Within ML-r2SCAN+rVV10, a (111)-oriented surface of NaMgBSe3 [#15] is found to have a surface energy of 0.38 J/m2. Li2Ca6Ge4PbO16 [#21] was studied in ML-r²SCAN, where its static permittivity equals 17.5. BaZnNi5Ge2B2 [#139] was studied in ML-r²SCAN, where its energy of formation equals -0.33 eV/atom. Pt2Pd2Cd [R-3m] was studied in ML-r²SCAN, where its energy of formation equals -0.19 eV/atom. Within ML-r²SCAN, a dilute Sc solute in W [Pm-3n] is found to have a heat of solution from its element of 0.52 eV. The (210) surface of KGdHfO4 [Pbcm] was studied in ML-r2SCAN+rVV10, where its surface energy equals 1.10 J/m2. GaZr4N3 [#194] was studied in ML-r²SCAN, where its energy of formation equals -1.63 eV/atom. a-GeSbSeS (atomic ratio Ge:Sb:Se:S = 16:19:59:6) was studied in an ML model of a learned potential, where its density equals 4.45 g/cm³. Within ML-r²SCAN, VPt2 deposited on gallium nitride (0001) is found to have an interface energy of 1.68 J/m². Within ML-r²SCAN, a (10-11)-oriented surface of Y3AgCuAuTe6 [#143] (from the bulk band edges) is found to have an ionization energy of 5.01 eV. Within ML-r2SCAN+rVV10 with HSE06 band edges, Pa-3 CuS2(100) on Fm-3m Na2S(111) (remark: this method failed a lab check) is found to have an electron barrier of 3.09 eV. antimony(0001)/rock salt-structured potassium bromide (001) was studied in ML-r2SCAN+rVV10 with HSE06 band edges, where its electron barrier equals 3.12 eV. Within ML-HSE06, SrMgTaN3 [P3m1] is found to have an electronic permittivity of 6.87. Within ML-r²SCAN, Se in Ag at 750 K is found to have a free energy of segregation to grain boundaries of -0.31 eV. FeTiTa metallic glass (atomic ratio Fe:Ti:Ta = 49:41:10) was studied in ML-r²SCAN (remark: a learned potential made the glass; the modulus is about 15% above a fully relaxed glass's), where its Young's modulus equals 111 GPa. BaCo2(AsO4)2 [#2] (at a temperature of 300 K) was studied in ML-r2SCAN+U, where its isotopically pure lattice thermal conductivity equals 1.92 W/(m K). Interstitial Br in Dy2BrClO2 [P63/mmc] was studied in ML-r2SCAN+rVV10 with HSE06 band edges (remark: further charges may be stable; 4f levels left out), where its transition level above valence band (0/-1) equals 2.20 eV. Within ML-r2SCAN+U, a (105)-oriented surface of weberite-type Na2MgCrF7 is found to have a surface energy of 0.75 J/m2. Within ML-r²SCAN, La2Ni3 on BeTe(110) is found to have an interface energy of -1.39 J/m². Within ML-r2SCAN+rVV10, a-Sn13.6Si12.9Zn10.3O63.2 (remark: a learned potential made the glass) is found to have a density of 4.74 g/cm³. Within ML-HSE06 + SOC, the junction between Zn0.1875Mg0.8125Se0.625Te0.375 and gallium antimonide, pseudomorphic on GaSb(001) (remark: this method failed a lab check) is found to have a hole barrier from the first layer into the second of -1.67 eV. rhodium(111)/gallium oxide (0001) (corundum type) was studied in ML-r2SCAN+rVV10 with HSE06 band edges, where its electron barrier equals 2.14 eV. Within ML-r²SCAN, amorphous Zn63Ta27Ga10 oxide (remark: a learned potential made the glass) is found to have a static dielectric constant of 15.4. Within ML-r2SCAN+rVV10, Pb3O2(SeO3) [Cmc21] is found to have an energy of formation of -1.21 eV/atom.